Machine-learning estimates, not calculations

orthorhombic La2TiO5(001)/cubic lithium telluride (111) interface
functional: ML-estimated r2SCAN+rVV10
work of separation: 1.05 J/m²